Rough figures, taken from calculations and perturbed at random

monoclinic HfO2 in P21/c, one Mg atom in place of a host Hf atom and F on the O sublattice side by side | approximate HSE06 (remark: the host may rearrange around F_O–Mg_Hf(+1)) | thermodynamic charge transition level (+1/-1) from the valence band 0.66 eV